Neural-network predictions for materials that may not exist (not calculations):

GaGeZr (space group Cmcm, orthorhombic); ML-r2SCAN (remark: probably metallic, and in good metals electrons carry most of the heat); minimum lattice thermal conductivity κ_min: 0.95 W/(m K)